These calculated values have been blurred a little, so none is exact

monoclinic HfO2, Zr_Hf substitution beside Al on the Hf site by approximate HSE06 (remark: the host may rearrange around Al_Hf–Zr_Hf(+1); the host may rearrange around Al_Hf(+1)) => binding energy (positive if they attract) (Al_Hf(+1) + Zr_Hf(0) → Al_Hf–Zr_Hf(+1)) 0.04 eV
Ga2O3, interstitial Mn carrying total charge +3, β-phase, unpaired electrons: 4 by approximate r2SCAN => kinetic barrier to long-range diffusion (along [0 1 0]) 0.62 eV
3C-silicon carbide, vanadium interstitial migration, neutral charge state, unpaired electrons: 5 by approximate r2SCAN meta-GGA (remark: In r2SCAN, at the highest saddle, a mostly filled level lies 0.13 eV above the host's conduction edge, so with that method's gap the defect may not hold this charge there; If the spin changes on the way, to 3 unpaired electrons, the barrier in r2SCAN could be as low as 2.88 eV; If the spin changes on the way, to 3 unpaired electrons, the barrier in HSE06 could be as low as 2.90 eV; If the spin changes on the way, to 1 unpaired electrons, the barrier in r2SCAN in the smaller cell could be as low as 3.09 eV) => energy barrier for three-dimensional migration 3.55 eV